formula & theory & remark & estimated E_Tauc [eV] \\
\hline
melt-quenched amorphous 76.1ZrO2·13.6La2O3·10.2ZnO & ML-r2SCAN with HSE06's shift & a learned potential made the glass; this method failed a lab check & 5.16 \\